Output of a DFT surrogate for possibly hypothetical materials:

Task: estimate the ML-r2SCAN result for IrZrAuAg in Cmcm.
Answer: 400–700 nm absorption cross section per volume of a sphere in water in the small-particle limit 10.9 μm²/μm³

Task: estimate the ML-HSE06 result for Ca3Mo2O7 in Cmc2_1.
Answer: energetic preference for ferromagnetism over the lowest-lying alternative ordering -63 meV per magnetic atom

Q: What does ML-r2SCAN give for MnAgAlF6 in P-31c?
A: The longitudinal wave speed cL is 4.51 km s⁻¹.

Task: estimate the ML-r2SCAN+U result for MoAs2O7 in C2.
Answer: separation between the lowest conduction band and the next one of the same spin 0.30 eV

Task: estimate the ML-r2SCAN result for Fe3Cu11Se15S in C2/m.
Answer: first (lowest) plasmon energy 18.0 eV

Task: estimate the ML-r2SCAN+rVV10 result for Ra3InSb3 in Pnma.
Answer: predicted minimum direct band gap 0.55 eV

Task: estimate the ML-r2SCAN result for Al2In6Pb in P21212.
Answer: Fermi-level density of states 0.415 per eV per atom

Q: What does ML-HSE06 + spin-orbit coupling give for In0.125Ga0.875As/In0.125Ga0.875As0.6875Sb0.3125 on a (001) GaP substrate?
A: The predicted bandgap of the first layer is 1.16 eV.

Task: estimate the ML-r2SCAN+rVV10 result for Cs2CaAlGa7Te12 in Pmn21.
Answer: V/N 34.3 Å^3/atom

Task: estimate the ML-r2SCAN result for Ti13Ge5 in P-3m1.
Answer: colour parameter L* 77.4

Task: estimate the ML-r2SCAN result for BaRhInSn in R3m.
Answer: spectral reflectance R(λ) at 650 nm 52.6 %

Q: What does ML-r2SCAN give for S3Rh2Cu2Sb4 in P-3m1?
A: The solar absorptance at zero transmittance is 52.7 %.

Q: What does ML-r2SCAN+rVV10 give for the BaF2(111)/Al(111) interface (remark: this method failed a lab check)?
A: The contact angle is 123 deg.

Task: estimate the ML-r2SCAN result for Sc3RuIr2Ga2Al in Amm2.
Answer: lowest principal unscreened plasma frequency 2.55 eV

Q: What does ML-r2SCAN shifted to the HSE06 gap give for Ca4ScTi4GeBiO17 in P1?
A: The Abbe coefficient is 23.3.

Q: What does ML-r2SCAN+rVV10 give for the B-ended Mo2B(001)/Sr(001) interface (remark: this method failed a lab check)?
A: The work of adhesion Wad (at most 2γ_metal) is 0.85 J/m2.